Estimated by a model fitted to DFT

Q: What does surrogate r²SCAN+rVV10 give for Im-3m Fe(100) on P-3m1 Ge2As2Te5(0001) (remark: this method failed a lab check: work of separation)?
A: The work of separation W_sep is 2.1 J m-2.

Q: What does surrogate r²SCAN+rVV10 give for a film of MoO2(101) (P42/mnm) on TiGe2(010) (Fddd)?
A: The work of separation W_sep is 2 J m-2.

Task: estimate the surrogate r²SCAN+rVV10 result for Cmcm V2B3(010) on R-3c InF3(0001) (remark: this method failed a lab check: work of separation).
Answer: work of separation W_sep 2.3 J m-2

Q: What does surrogate r²SCAN+rVV10 give for P63/mmc Ta2GaC(0001) on Fm-3m PrH2(111)?
A: The work of separation W_sep is 2.7 J m-2.

Q: What does surrogate r²SCAN+rVV10 give for a film of BiTi8O7(010) (Cmmm) on VFeSb(110) (F-43m) (remark: this method failed a lab check: work of separation)?
A: The work of separation W_sep is 2.3 J m-2.

Q: What does surrogate r²SCAN+rVV10 give for a film of LuPd(100) (Pm-3m) on Ca3SnO(100) (Pm-3m) (remark: this method failed a lab check: work of separation)?
A: The work of separation W_sep is 1.3 J m-2.

Task: estimate the surrogate r²SCAN+rVV10 result for a film of NiTe2(0001) (P-3m1) on WC(10-11) (P-6m2).
Answer: work of separation W_sep 2 J m-2